Lu3Mg2InTi2O12 (space group Fm-3m) was studied in ML-r2SCAN, where its E_form equals -3.26 eV per atom.
Within ML-r2SCAN, the orthorhombic C2IrTi4(023) surface (space group Cmcm) is found to have an E_vac − E_F of 3.89 eV.
Within ML-r2SCAN, the triclinic Bi7Cd2In7S22Te(100) surface (space group P-1) is found to have an E_surf of 0.33 J/m^2.
the triclinic CaO5Ti2(21-1) surface (space group P-1) (from the bulk band edges) was studied in ML-r2SCAN, where its VBM depth below vacuum equals 7.06 eV.
An O_{i} center in orthorhombic perovskite InO3Pr (at the chemical potential limit most favorable to the defect) was studied in ML-r²SCAN with HSE06 band edges (remark: further charges may be stable), where its defect formation enthalpy with the Fermi energy at midgap equals 2.62 eV.
the triclinic InN(001) surface (space group P-1) was studied in an ML model of the study of adsorption in HSE06+D4 (starting from r²SCAN's structures), where its energy of adsorption of oxygen from D4-corrected HSE06 equals 1.91 eV.
Within ML-r2SCAN, Y2In on AlN(000-1) is found to have an interfacial energy γ of 1.27 J/m^2.
Within ML-r2SCAN, the tetragonal Cu5Mo2Te8Zn(001) surface (space group P-4m2) is found to have a VBM depth below vacuum of 4.62 eV.
ZrRu2 on diamond(001) was studied in ML-r²SCAN with HSE06 band edges (remark: this method failed a lab check), where its electron barrier height equals 3.88 eV.
A dilute solid solution of barium in alpha-Cr was studied in ML-r2SCAN, where its dissolution energy from the elemental solute equals 6.54 eV.
Within ML-r²SCAN+D3, amorphous Si35Te31Se34 (at.%) (remark: a learned potential made the glass) is found to have an estimated electronic band gap ignoring tail states of 1.74 eV.
amorphous Nb40La34Hf26 oxide was studied in ML-r²SCAN+rVV10 (remark: a learned potential made the glass), where its energy of formation ΔE_f equals -3.43 eV per atom.